- monoclinic BaOsTeO5F2 (P2_1/c), 300 K: ML-r2SCAN meta-GGA lattice thermal conductivity κl in the absence of isotopic disorder 1.2 W/mK
- (100)-oriented orthorhombic Cs9Ag3Se4O2 surface (Amm2): ML-r²SCAN+rVV10 IP 2.5 eV
- triclinic H36C22N3O9 (P-1): ML-r²SCAN+rVV10 formation energy per atom -0.4 eV atom⁻¹
- Ge/In0.1875Al0.625Ga0.1875As on Si(001): ML-HSE06 + spin-orbit coupling (remark: this method failed a lab check) VBM of Ge relative to In0.1875Al0.625Ga0.1875As 0.9 eV